Properties predicted by machine learning for possibly hypothetical materials:

ML-DFT-HSE06 run on glassy Ge₁₀As₃Sb₂₄Se₆₃ (at.%) (remark: a learned potential made the glass) finished: estimated bandgap without tail states = 2.1 eV
ML-DFT-r2SCAN run on sodium yttrium scandium oxide Na₃YSc₉O₁₁ (C2, monoclinic) finished: ΔHf = -2.9 eV atom⁻¹
ML-DFT-r2SCAN run on La2O2(CO3) (Ama2), (031) surface finished: surface formation energy = 0.8 J/m²
ML-r2SCAN+rVV10 run on Ca(111) on LaAlO3(10−14) (rhombohedral perovskite structure) (remark: this method failed a lab check) finished: work of separation W_sep = 1.3 J/m²
ML-HSE06+SOC run on Si0.8125Ge0.1875/Si0.15625Ge0.84375 on InAs0.4375P0.5625(110) (remark: this method failed a lab check) finished: barrier height for electrons going from Si₀.₈₁₂₅Ge₀.₁₈₇₅ to Si₀.₁₅₆₂₅Ge₀.₈₄₃₇₅ = 0.1 eV
ML-r2SCAN+rVV10 with HSE06 band edges run on cubic HfPdSn(100)/monoclinic As₂Se₃(010) heterojunction finished: barrier height for holes going from HfPdSn to As₂Se₃ = 0.7 eV
ML-DFT-r2SCAN run on (101̄)-oriented intermetallic Cu₂Ag₅Zn₄ surface (C2/m, monoclinic) finished: E_vac − EF = 4.3 eV
ML-DD-RSH-CAM run on scandium niobium oxide ScNbO₄ (Pnc2, orthorhombic), W replacing Nb (W_Nb) (remark: further charges may be stable) finished: (+1/0) defect level above the top of the valence band = 4.2 eV
ML-RPBE run on lanthanum nickel germanide LaNiGe (P4/nmm, tetragonal), (001) slab finished: H adsorption energy (RPBE) = -0.1 eV
ML-r2SCAN+rVV10 with HSE06 band edges run on tetragonal ZnSnP₂(100)/tetragonal Ba₂ZrO₄(001) heterojunction finished: barrier height for holes going from ZnSnP₂ to Ba₂ZrO₄ = 2.4 eV
an ML model of the study of adsorption in HSE06+D4 (starting from r2SCAN's structures) run on (110)-oriented ordered BeZn₀.₅Mg₀.₅ surface (Fm3̄m, cubic) finished: COOH adsorption energy (HSE06+D4) = -2.0 eV
ML-r2SCAN+rVV10 with HSE06 band edges run on trigonal SrMg₂As₂(0001)/rhombohedral RbSmS₂(0001) heterojunction (remark: 4f levels left out) finished: barrier height for holes going from SrMg₂As₂ to RbSmS₂ = -1.1 eV
ML-r2SCAN+rVV10 with HSE06 band edges run on cubic NaF(100)/orthorhombic GeS(100) heterojunction finished: barrier height for holes going from NaF to GeS = -3.6 eV
ML-DFT-r2SCAN run on Gd6TeO12 (R-3), neutral Gd vacancy, Gd-rich finished: defect formation energy = 13.7 eV
ML-DFT-HSE06 run on intermetallic LaNi₄Ga (Cmmm, orthorhombic) finished: estimated band gap Eg = 0.0 eV
ML-r2SCAN+rVV10 with HSE06 band edges run on ZrN(100)/1L-WS₂ (remark: this method failed a lab check) finished: φBn = 0.2 eV